A fitted model's guesses for known or invented materials (not calculations).

With ML-r²SCAN+rVV10, we obtain for P-3m1 SiTe2(0001) on F-43m YNiBi(110) (remark: this method failed a lab check) a work of separation W_sep of 1.26 J/m^2.

With ML-r²SCAN+rVV10, we obtain for CdAl₄P₄Se in Cm (temperature: 300) a r2SCAN-BTE orientationally averaged lattice thermal conductivity at 300 K in the isotopically pure limit of 12.7 W/m-K.

Calculations on C₉H₂₁Bi in Pc with ML-r²SCAN+rVV10 yield a conduction-band effective mass of 1.77 m_0.

Calculations on amorphous Si₀.₆₅Y₀.₃₅O₀.₄₅₁N₀.₉₁₆ with ML-r²SCAN with HSE06's shift (remark: a learned potential made the glass; this method failed a lab check) yield an estimated E_Tauc of 4.20 eV.

Calculations on the Hᵢ defect in Ga₂SbTe₄ in P4/nnc with ML-DD-RSH-CAM (remark: further charges may be stable) yield a transition level ε(0/1−) measured from the VBM of 0.88 eV.

With ML-r2SCAN, we obtain for amorphous Al oxynitride with 27% N (remark: a learned potential made the glass) a formation energy of -2.53 eV atom⁻¹.

Calculations on amorphous 83Sc₂O₃·17Na₂O with ML-r²SCAN with HSE06's shift (remark: a learned potential made the glass; this method failed a lab check) yield an estimated E_Tauc of 5.36 eV.

With ML-r²SCAN+rVV10, we obtain for Ta(OH)F in R3m a shear modulus of 31.8 GPa.

Calculations on Cs₃LaF₇ (cesium lanthanum fluoride) in Cm with ML-r2SCAN (remark: without LO-TO splitting) yield a highest phonon wavenumber at q = 0 (without LO–TO splitting) of 402 cm^-1.

Calculations on Mn₂Co₃Cu₃Ge₄ (manganese cobalt copper germanide) in I4/mmm with ML-r2SCAN yield an estimated VBM–CBM gap of 0.00 eV.

Calculations on Cu₃InO₆ (copper indium oxide) in P2₁/m with ML-r²SCAN+U yield a hole effective mass m_h* of 3.6 m_0.

Calculations on Zr₃Y in contact with amorphous HfO₂, with 2 O/nm² at the interface with ML-r2SCAN (remark: a learned potential made the glass) yield an unrelaxed W_sep of 3.79 J/m^2.

Calculations on BaCaTi2Ga4Sb2O16 in Fdd2 with ML-HSE06 yield an electronic contribution to the dielectric constant of 4.06.

Calculations on RbBaTiTaO₆ in P3m1 with ML-r2SCAN yield a hole effective mass m_h* of 2.63 m_0.

Calculations on GeIr₂O₇ in P4̄2₁m with ML-r²SCAN+rVV10 yield a formation energy from the elements of -1.10 eV atom⁻¹.

Calculations on Cmc21 Al4CO4(110) on Cmc21 ZrGeTe4(010) with ML-r²SCAN+rVV10 (remark: this method failed a lab check) yield a work of separation W_sep of 0.34 J/m^2.

With ML-r2SCAN, we obtain for a PdSn contact on c-BN(110) an interface energy of 3.85 J/m^2.

Calculations on the (101̄0) face of TiAs (titanium arsenide) in P6̄m2 with ML-r²SCAN+rVV10 yield an E_surf of 1.51 J/m^2.

With ML-r²SCAN+rVV10 with HSE06 band edges, we obtain for I-42m Cu2HgGeS4(001) on P-3m1 PtS2(0001) a VBO (film relative to the substrate) of 0.33 eV.

Calculations on the (0001) surface of CaYbPt2Ge2 in P-3m1 with ML-RPBE yield a nitrogen adsorption energy calculated with the RPBE functional of 0.31 eV.

With ML-r²SCAN+rVV10, we obtain for amorphous Al54Sn27Zr19 oxide (remark: a learned potential made the glass) a density of 4.78 g/cm^3.

With ML-HSE06, we obtain for La₂SnSe₄ (lanthanum tin selenide) in C2/m an estimated VBM–CBM gap of 1.50 eV.

Calculations on the Ir(111)/Sc₂Si₂O₇(111) interface with ML-r²SCAN+rVV10 with HSE06 band edges yield a Schottky barrier height for electrons of 2.73 eV.

With ML-r²SCAN+U, we obtain for the (011) face of LiFe(PO₄)(OH) in P1̄ (from the bulk band edges) an ionization potential (IP) of 7.52 eV.